{"compound": "a-Ag9Se84Si7", "method": "ML-r²SCAN", "remark": "a learned potential made the glass", "static dielectric constant": 12.3}